# Predictions of a model fitted to DFT for real and hypothetical materials

When SrCdF4 (P21/c) is calculated with ML-r2SCAN, the clamped-ion dielectric permittivity ε(∞) is 2.33.
When SrTiO3 (R-3) is calculated with ML-r²SCANh, the clamped-ion dielectric permittivity ε(∞) is 4.02.